Predictions of a model fitted to DFT for possibly hypothetical materials

formula, space group, case, theory, remark, result
Ca3MgSc2In2O12, #15, -, ML-DFT-HSE06, -, estimated energy band gap 3.40 eV
NaB13C2, #74, -, "ML-HSE06 with spin-orbit coupling where it matters, over all directions", -, electron effective mass m* 0.65 m_0
Mg3Y5O4(GdO3)4, P1, -, ML-r2SCAN+U, -, estimated energy band gap 1.35 eV
FeNbO4, #65, -, ML-DFT-r2SCAN, -, high-frequency dielectric constant 6.65
Ta in the W matrix (T = 500 K), -, -, ML-DFT-r2SCAN, -, Gibbs free energy of grain boundary segregation -0.23 eV
Na14Zn2O9, #147, point defect Li_Zn, ML-DFT-HSE06, further charges may be stable, (0/-) defect level above the top of the valence band 1.09 eV
AgCuSc2O4, #187, -, ML-DFT-HSE06, -, estimated energy band gap 3.08 eV
TiAl2ZnC2(10-11), #194, -, ML-DFT-r2SCAN, -, surface energy 1.50 J/m²
Be2CdBi24AsS2, #44, -, ML-r2SCAN+rVV10, -, modulus of rigidity 11.4 GPa
Y3In5S12, P21/m, "(10-1) surface, from the bulk band edges", ML-DFT-HSE06, -, ionization potential 6.69 eV
Tl3AgPd2RuF12, #15, -, ML-DFT-r2SCAN, -, modulus of rigidity 10.0 GPa
amorphous W92H8 at 2.102 g/cm³, -, -, ML-r2SCAN+rVV10, a learned potential made the glass, modulus of elasticity 236 GPa